Estimated by a model fitted to DFT

[ML-estimated HSE06] 4H-SiC, 1NN complex of the Mn interstitial with the Ti-on-Si substitution: binding energy associated with Ti_Si(0) + Mn_i(+3) → Ti_Si–Mn_i(+3) = 0.66 eV